Surrogate-model predictions (not calculations):

When Ca9Zn2As5P5 (space group P1) is calculated with ML-DFT (r2SCAN), the r2SCAN-BTE orientationally averaged lattice thermal conductivity at 300 K in the isotopically pure limit is 2.57 W m⁻¹ K⁻¹.
We ran ML-RPBE on the (01-12) surface of ScZr3Al8 (space group P3m1) and found that its ΔE_CO* (RPBE) is -1.87 eV.